# A fitted model's guesses

MoAlGe (P3<sub>2</sub>12, no. 153), (11-21) surface plane; ML-r2SCAN; workfunction 4.5 eV
PbZr<sub>0.25</sub>Sn<sub>0.75</sub>O<sub>3</sub>–KNbO<sub>3</sub> heterointerface, coherently strained to (001)-oriented SrTiO<sub>3</sub>; an ML model of a dielectric-dependent hybrid+SOC (remark: this method failed a lab check); conduction band offset of KNbO<sub>3</sub> with respect to PbZr<sub>0.25</sub>Sn<sub>0.75</sub>O<sub>3</sub> -1.1 eV
MgSeO4 (Pnma), Pb on Mg's site; ML-HSE06 (remark: further charges may be stable); E(−/0) - E<sub>VBM</sub> 5.1 eV
MgV<sub>2</sub>O<sub>6</sub> (C2/m, no. 12), Mo<sub>V</sub>; ML-r2SCAN with HSE06 band edges (remark: further charges may be stable); E(0/+) - E<sub>VBM</sub> 3.2 eV
Ba2AuGa3Al4 (P-4m2); ML-r2SCAN; plasma energy ħω_p 3.8 eV
Li3AuTe2 (R-3m); ML-r2SCAN; CBM effective mass 0.4 m0
BaSr<sub>2</sub>Mg<sub>6</sub>Ge<sub>3</sub>Au<sub>3</sub> (P-31m, no. 162); ML-r2SCAN; plasma energy ħω_p 3.3 eV
Na3AlAs2 (P-1), Na vacancy, in the growth that favours it most; ML-r2SCAN+rVV10 with HSE06 band edges (remark: further charges may be stable); formation energy for E<sub>F</sub> in the middle of the band gap 0.4 eV